C$_{6}$H$_{9}$N$_{5}$Pd (space group P$\bar{1}$, no. 2); ML-r²SCAN+rVV10; estimated smallest direct band-gap energy E$_{g}$,dir: 3.43 eV
Na$_{2}$N$_{2}$Se (space group C2/c, no. 15); ML-r²SCAN+rVV10; estimated smallest direct band-gap energy E$_{g}$,dir: 2.46 eV
C2H2CdBrN3S (space group Pbcn); ML-HSE06; estimated smallest direct band-gap energy E$_{g}$,dir: 4.63 eV
Sr$_{7}$Ce$_{2}$CN$_{8}$ (space group P2, no. 3); ML-r2SCAN; estimated smallest direct band-gap energy E$_{g}$,dir: 0.75 eV
AgRb2SbO4 (space group P-31m); ML-HSE06; estimated smallest direct band-gap energy E$_{g}$,dir: 2.78 eV
CaGe$_{2}$P$_{2}$ (space group C2, no. 5); ML-r²SCAN+rVV10; estimated smallest direct band-gap energy E$_{g}$,dir: 0.98 eV
Na$_{4}$WO$_{5}$ (space group Cmcm, no. 63); ML-HSE06; estimated smallest direct band-gap energy E$_{g}$,dir: 5.08 eV
C$_{3}$H$_{4}$Br$_{2}$CuN$_{2}$S (space group P2$_{1}$/c, no. 14); ML-r²SCAN+rVV10; estimated smallest direct band-gap energy E$_{g}$,dir: 1.13 eV
Sr$_{3}$(AlO$_{3}$)$_{2}$ (space group C2/c, no. 15); ML-HSE06; estimated smallest direct band-gap energy E$_{g}$,dir: 5.20 eV
Ca$_{2}$CoZrO$_{6}$ (space group P2$_{1}$/c, no. 14); ML-HSE06; estimated smallest direct band-gap energy E$_{g}$,dir: 2.77 eV
LiAgGe$_{2}$N$_{2}$ (space group Pc, no. 7); ML-r2SCAN; estimated smallest direct band-gap energy E$_{g}$,dir: 1.18 eV
MgCr$_{3}$O$_{10}$ (space group P$\bar{1}$, no. 2); ML-r²SCAN+U; estimated smallest direct band-gap energy E$_{g}$,dir: 2.40 eV
B$_{2}$F$_{4}$ (space group P2$_{1}$/c, no. 14); ML-GW (G0W0@r²SCAN); estimated smallest direct band-gap energy E$_{g}$,dir: 8.76 eV
Y2MnCr2WO10 (space group P21/c); ML-HSE06; estimated smallest direct band-gap energy E$_{g}$,dir: 2.35 eV
C$_{10}$H$_{6}$Cl$_{4}$CuF$_{2}$O$_{2}$ (space group P$\bar{1}$, no. 2); ML-HSE06; estimated smallest direct band-gap energy E$_{g}$,dir: 3.60 eV
BaSr$_{3}$HgO$_{5}$ (space group C222$_{1}$, no. 20); ML-r2SCAN; estimated smallest direct band-gap energy E$_{g}$,dir: 2.47 eV
MgNi$_{4}$CoO$_{8}$ (space group P$\bar{1}$, no. 2); ML-HSE06; estimated smallest direct band-gap energy E$_{g}$,dir: 2.11 eV
Na3Ba2UO6 (space group C2/m); ML-r²SCAN+U; estimated smallest direct band-gap energy E$_{g}$,dir: 2.47 eV
KMnTlBr$_{4}$Cl$_{2}$ (space group Cmm2, no. 35); ML-r²SCAN+U+rVV10; estimated smallest direct band-gap energy E$_{g}$,dir: 0.96 eV
CuGeSe3 (space group Pbcn); ML-r²SCAN+rVV10; estimated smallest direct band-gap energy E$_{g}$,dir: 0.56 eV
C$_{8}$H$_{12}$BGaIN$_{4}$S$_{2}$ (space group C2/m, no. 12); ML-r²SCAN+rVV10; estimated smallest direct band-gap energy E$_{g}$,dir: 2.83 eV
Cu2CdGeSe4 (space group I-4m2); ML-HSE06+D3; estimated smallest direct band-gap energy E$_{g}$,dir: 0.87 eV
S$_{17}$H$_{15}$ClO$_{3}$ (space group P$\bar{1}$, no. 2); ML-r²SCAN+rVV10; estimated smallest direct band-gap energy E$_{g}$,dir: 2.96 eV
TlSeCl (space group Pmmn, no. 59); ML-HSE06+D3; estimated smallest direct band-gap energy E$_{g}$,dir: 1.11 eV